A fitted model's guesses for materials that may not exist:

We ran ML-r2SCAN meta-GGA on Al3O3(PO4) in R3m and found that its static dielectric constant is 6.9. When Y9Ag5Mo6Ir5 in Fmmm is calculated with ML-r2SCAN meta-GGA, the ρ(300 K) is 74 μΩ·cm. When Ti2Ni2Ir in P4/mbm is calculated with ML-r2SCAN meta-GGA, the ρ(300 K) is 29.4 μΩ·cm. We ran ML-r²SCAN+rVV10 on amorphous Si92Fe8 oxynitride with 20% N (remark: a learned potential made the glass) and found that its formation energy per atom (E_form) is -2.45 eV atom⁻¹. When a-Sc0.64Ta0.36O1.86 is calculated with ML-r2SCAN meta-GGA (remark: a learned potential made the glass), the static dielectric constant is 20.7. When cubic GeTe(110) grown on YPt3(100), coincidence cell 2 is calculated with ML-r²SCAN+rVV10 (remark: this method failed a lab check), the interface separation energy is 2.75 J/m2. We ran ML-r2SCAN meta-GGA on the (112) face of Ba3Dy2O6 in I4/mmm (from the bulk band edges) (remark: 4f levels left out) and found that its ionization potential (IP) is 3.15 eV. We ran ML-HSE06 hybrid DFT on NaLiLu2Se4 in Pmc21 and found that its ε_inf is 5.51.